Estimated by a model fitted to DFT

Im-3m W(110) on P63/mmc Lu(10-10) by ML-estimated r2SCAN+rVV10 → interfacial work of separation 3.9 J/m²
I-42d CuInSe2(101) on P63/mmc WSe2(0001) by ML-estimated r2SCAN+rVV10 → interfacial work of separation 0.2 J/m²
Pm-3m TiIr3(111) on R-3m Ba3Nb2O8(0001) by ML-estimated r2SCAN+rVV10 (remark: this method failed a lab check: work of separation) → interfacial work of separation 0.5 J/m²
orthorhombic YGe3(001)/cubic NiMnSb(111) by ML-estimated r2SCAN+rVV10 → interfacial work of separation 2.6 J/m²